Learned estimates of DFT results for known or invented materials (not first-principles results)

Task: estimate the ML-r2SCAN result for Au in dilute solid solution in Pd.
Answer: heat of solution from its element -0.13 eV

Q: What does ML-r2SCAN give for amorphous SiO2/HfO2 with an oxide layer of Te, at 10.9×10¹⁴ cations/cm² (remark: a learned potential made the glass; this method failed a lab check; the HfO2 is largely crystalline)?
A: The threshold shift is -0.913 V.

Q: What does an ML model of the study of a defect (r2SCAN, against HSE06's band edges) give for a Cu interstitial in BiSc3O6 [No. 11] (remark: further charges may be stable)?
A: The defect's formation energy in mid-gap, under the growth that favours it is 2.11 eV.

Task: estimate the ML-HSE06 + spin-orbit coupling result for InAs/In0.625Al0.125Ga0.25As on InP(001) (remark: this method failed a lab check).
Answer: electron barrier from the first layer into the second 0.24 eV

Q: What does ML-r2SCAN give for CdZrO3 [No. 33]?
A: The mean electron effective mass is 0.41 electron masses.

Q: What does ML-r2SCAN give for Ti2Fe5Ir4 [No. 62]?
A: The plasma frequency is 2.72 eV.

Task: estimate the ML-r2SCAN result for Mo86Si14 glass (remark: a learned potential made the glass).
Answer: density 9.23 g/cm³

Q: What does ML-r2SCAN+rVV10 give for a dilute Cu solute in Sb [R-3m]?
A: The heat of solution from its element is 1.14 eV.

Q: What does ML-r2SCAN+rVV10 give for cubic Mg2Ge(111) with a cubic LaMg(110) overlayer (remark: this method failed a lab check)?
A: The work of separation is 1.18 J/m².

Task: estimate the ML-r2SCANh result for Ag16Hg7PdSi8S32 [No. 1].
Answer: formation energy -0.44 eV per atom

Q: What does ML-r2SCAN+U give for Ni5GeO4(AlO3)2 [No. 26]?
A: The hole mass is 2.90 m_e.

Task: estimate the ML-r2SCAN+rVV10 result for the (01-12) face of ordered In0.5Al0.5F3 [No. 148].
Answer: ionization potential 10.05 eV